These calculated values have been blurred a little, so none is exact

A Sr–Sr defect pair (Sr(Hf)–Sr(Hf)) in HfO₂ in Pca2₁ was studied in approximate HSE06 (remark: the host may rearrange around Sr_Hf–Sr_Hf(+2); the host may rearrange around Sr_Hf(+2)), where its E_b (energy cost of separating the pair) for Fermi level at the host's own trapped hole's level equals -0.47 eV.
Within approximate HSE06, a C–S defect pair (C(Si)–S(O)) in low quartz (O₂Si) (remark: C_Si–S_O can rearrange into a lower defect; the host may rearrange around C_Si–S_O(+2)) is found to have an E_b (energy cost of separating the pair) for (C(Si)-S(O))⁺² from C(Si)⁺¹ + S(O)⁺¹ of 1.74 eV.
N on O's site next to N on O's site in α-SnO in P4/nmm was studied in approximate HSE06, where its E_b (energy cost of separating the pair) for (N(O)-N(O))⁻² from N(O)⁻¹ + N(O)⁻¹ equals -0.03 eV.
Within approximate HSE06, a F–S defect pair (F(O)–S(O)) in beta-Ga₂O₃ in C2/m (remark: the host may rearrange around F_O–S_O(+5); F_O–S_O(+5) may not be converged; S_O(+4) may not be converged; the host may rearrange around S_O(+4)) is found to have an E_b (energy cost of separating the pair) for Fermi level at the host's own trapped hole's level of -0.9 eV.
A Ga–La defect pair (Ga(Hf)–La(Zr)) in HfO₄Zr in Pc (ordered alloy phase) was studied in approximate HSE06 (remark: the host may rearrange around Ga_Hf–La_Zr(0)), where its E_b (energy cost of separating the pair) for (Ga(Hf)-La(Zr))⁰ from Ga(Hf)⁰ + La(Zr)⁰ equals 1.22 eV.
A B–C defect pair (B(Al)–C(N)) in AlN was studied in approximate HSE06, where its E_b (energy cost of separating the pair) for E_F at the CBM equals 0.53 eV.
Within approximate HSE06, a F–vacancy defect pair (F(O)–V(Sn)) in rutile O₂Sn in P4₂/mnm (remark: the host may rearrange around F_O–v_Sn(0); F_O–v_Sn can rearrange into a lower defect; v_Sn(0) can rearrange into a lower defect; the host may rearrange around v_Sn(0); v_Sn can rearrange into a lower defect) is found to have an E_b (energy cost of separating the pair) for neutral pair from neutral constituents of 2.97 eV.
Within approximate HSE06, F on O's site next to Mo on In's site in bixbyite In2O3 in Ia-3 is found to have an E_b (energy cost of separating the pair) for (F(O)-Mo(In))⁺⁴ from F(O)⁺¹ + Mo(In)⁺³ of -1.14 eV.
A Zn–vacancy defect pair (Zn(Ga)–V(Ga)) in GaInO₄Zn in P2/m (ordered alloy phase) was studied in approximate HSE06 (remark: the host may rearrange around Zn_Ga–v_Ga(+2); Zn_Ga–v_Ga(+2) has rearranged away from the named sites; the host may rearrange around v_Ga(0); v_Ga can rearrange into a lower defect), where its E_b (energy cost of separating the pair) for (Zn(Ga)-V(Ga))⁺² from Zn(Ga)⁺¹ + V(Ga)⁰ + h⁺ equals 1.54 eV.
Within approximate HSE06, a Si–Zr defect pair (Si(Al)–Zr(Al)) in alpha-Al₂O₃ in R3̄c is found to have an E_b (energy cost of separating the pair) for (Si(Al)-Zr(Al))⁻² from Si(Al)⁻¹ + Zr(Al)⁻¹ of 1.58 eV.
Within approximate HSE06, a B–N defect pair (B(Si)–N(C)) in 4H-CSi is found to have an E_b (energy cost of separating the pair) for E_F at the VBM of 0.37 eV.
Within approximate HSE06, a N–H defect pair (N(B)–Hᵢ) in hexagonal BN is found to have an E_b (energy cost of separating the pair) for neutral pair from neutral constituents of 2.77 eV.
Within approximate HSE06, a F–N defect pair (F(O)–N(O)) in zircon-type HfO₄Si (remark: the host may rearrange around F_O–N_O(-2); the host may rearrange around F_O(-1)) is found to have an E_b (energy cost of separating the pair) for (F(O)-N(O))⁻² from F(O)⁻¹ + N(O)⁻¹ of -0.31 eV.
Within approximate HSE06, a Ga–Si defect pair (Ga(Zn)–Si(Zn)) in OZn is found to have an E_b (energy cost of separating the pair) for neutral pair from neutral constituents of -0.98 eV.
Within approximate HSE06, an O–O defect pair (Oᵢ–Oᵢ) in β-N₄Si₃ (remark: O_i–O_i can rearrange into a lower defect) is found to have an E_b (energy cost of separating the pair) for neutral pair from neutral constituents of 1.58 eV.
An O–C defect pair (O(C)–Cᵢ) in cubic diamond (C) was studied in approximate HSE06, where its E_b (energy cost of separating the pair) for E_F at the CBM equals 7.42 eV.